{"formula": "Na4Li5(CoO3)3", "sg": "C2/c", "case": "300 K", "xc": "ML-r2SCAN", "lattice thermal conductivity [W/(m K)]": 2.68}
{"formula": "amorphous Cu oxynitride with 11% N", "xc": "ML-r2SCAN+rVV10", "remark": "a learned potential made the glass", "mean bond length [Å]": 2.155}
{"formula": "SnSeO3", "sg": "P2_1/m", "xc": "ML-r2SCAN", "elastic constant (C13) [GPa]": 19}
{"formula": "CsFrFeBr4", "sg": "P-1", "xc": "ML-r2SCAN+U+rVV10", "estimated least direct gap [eV]": 2.96}
{"formula": "Pd-Cu-Al compound PdCu3Al6", "sg": "P3m1", "xc": "ML-r2SCAN", "Debye temperature [K]": 506}
{"formula": "PdGeS2", "sg": "Pmmm", "xc": "ML-r2SCAN", "widest phonon gap [cm-1]": 18}
{"formula": "BiAuSe3 (bismuth gold selenide)", "sg": "Pnma", "case": "300 K", "xc": "ML-r2SCAN+rVV10", "lattice thermal conductivity [W/(m K)]": 1.49}
{"formula": "Sr3PbSe4 (strontium lead selenide)", "sg": "P4/nmm", "xc": "ML-r2SCAN+rVV10 shifted to the HSE06 gap", "refractive index at 589 nm (across c)": 3.26}